{"formula": "La6MoO12 (lanthanum molybdenum oxide)", "sg": "No. 148", "case": "point defect Pt_La, at the allowed chemical potentials that minimize its formation energy", "xc": "ML-r2SCAN with HSE06 band edges", "remark": "further charges may be stable", "formation energy at the VBM for charge state +2 [eV]": -0.3}
{"formula": "CuGeP2", "sg": "No. 122", "case": "point defect Ge_Cu, at the allowed chemical potentials that minimize its formation energy", "xc": "ML-r2SCAN with HSE06 band edges", "remark": "further charges may be stable", "formation energy at the VBM for charge state +2 [eV]": 0.4}
{"formula": "LaGa2N3 (lanthanum gallium nitride)", "sg": "No. 36", "case": "point defect v_N, at the allowed chemical potentials that minimize its formation energy", "xc": "ML-r2SCAN with HSE06 band edges", "remark": "further charges may be stable", "formation energy at the VBM for charge state +2 [eV]": -1.3}
{"formula": "Ba2MgBiSb (barium magnesium bismuth antimonide)", "sg": "No. 36", "case": "point defect v_Ba, at the allowed chemical potentials that minimize its formation energy", "xc": "ML-r2SCAN+rVV10 with HSE06 band edges", "remark": "further charges may be stable", "formation energy at the VBM for charge state +2 [eV]": 2.6}
{"formula": "Ba2Bi2O5", "sg": "P21/m", "case": "Bi vacancy, in the growth that favours it most", "xc": "ML-r2SCAN with HSE06 band edges", "remark": "further charges may be stable", "formation energy at the VBM for charge state +2 [eV]": 0.9}
{"formula": "BeCl2O5", "sg": "Pbcn", "case": "Cl on Be's site, in the growth that favours it most", "xc": "ML-r2SCAN with HSE06 band edges", "remark": "further charges may be stable", "formation energy at the VBM for charge state +2 [eV]": -0.7}
{"formula": "P2O5", "sg": "C2/c", "case": "P on O's site, in the growth that favours it most", "xc": "ML-r2SCAN with HSE06 band edges", "remark": "further charges may be stable", "formation energy at the VBM for charge state +2 [eV]": -0.6}
{"formula": "MgGe2O5", "sg": "No. 2", "case": "point defect O_i, at the allowed chemical potentials that minimize its formation energy", "xc": "ML-r2SCAN with HSE06 band edges", "remark": "further charges may be stable", "formation energy at the VBM for charge state +2 [eV]": 2.3}